ML-r2SCAN meta-GGA predicts that Sc₂Mn₄Zn₃Co₅Pt (P6̄m2) has a plasma frequency ω_p of 2.9 eV.
ML-r2SCAN+rVV10 gives SiO₂(110) [P4₂/mnm] with a HfS₃(001) overlayer (remark: this method failed a lab check) a work of separation of 0.3 J m⁻².
ML-HSE06 hybrid DFT predicts that Mg9GeF20 (C2/m) has a predicted E_g of 6.2 eV.
ML-r2SCAN+rVV10 gives P₂TeS₂ (Cc) an average LTC at 300 K excluding isotope scattering, from r2SCAN Boltzmann transport calculations of 1.3 W/mK.
ML-r2SCAN+rVV10 gives Ga₂₈.₄Ti₄.₂Ta₃.₄La₁.₉O₆₂.₂ glass (remark: a learned potential made the glass) a mass density ρ_m of 5.5 g/cm³.
ML-r2SCAN+rVV10 gives Sr₂₃.₂In₁₁.₂B₁₀.₃O₅₅.₄ glass (remark: a learned potential made the glass) a formation energy of -2.7 eV atom⁻¹.
ML-r2SCAN meta-GGA predicts that CsFrCd₂Al₂Te₆ (C2/c) (temperature: 300) has an average LTC at 300 K excluding isotope scattering, from r2SCAN Boltzmann transport calculations of 0.27 W/mK.
ML-HSE06 hybrid DFT predicts that Si₂₇.₁La₅.₈Ti₁.₄O₆₅.₇ glass (remark: a learned potential made the glass) has a predicted band gap including tail states of 5.3 eV.
an ML model of a learned potential predicts that amorphous Ge34Si17Se25Te24 has a ρ_mass of 4.4 g/cm³.
ML-r2SCAN+rVV10 with HSE06 band edges gives a Nb₂B₃(010)/Ca₂PI(0001) stack (remark: this method failed a lab check) an n-type Schottky barrier of 0.7 eV.
ML-r2SCAN+rVV10 with HSE06 band edges predicts that 1L PbI₂/PtTe₂ (remark: this method failed a lab check) has an n-type Schottky barrier of 0.1 eV.
ML-r2SCAN meta-GGA predicts that amorphous SiO2/HfO2 with an oxide layer of 75% W and 25% Ge (remark: a learned potential made the glass; this method failed a lab check; the HfO2 is largely crystalline) has a Vth change of -0.19 V.
ML-BEEF-vdW, on RPBE's structures gives the (100) surface of NbMoC (Pbcn) a ΔE_OH* (BEEF-vdW) of -1.7 eV.
ML-r2SCAN meta-GGA gives Eu₄Mg₂B₃C₉O₁₅N₉ (R3) a r2SCAN electronic dielectric constant of 3.5.
ML-r2SCAN meta-GGA gives ZrPtB (Cmcm) a plasma frequency ω_p of 4.9 eV.
ML-r2SCAN+rVV10 with HSE06 band edges predicts that 1L PtTe₂/Re(101̄0) (remark: this method failed a lab check) has an n-type Schottky barrier of 1.1 eV.